Machine-learning estimates (not simulated directly).

With ML-PBEsol, we obtain for the (21-30) facet of hexagonal Mn26Si8C5 (P63/mcm) a surface energy of 2.88 J/m².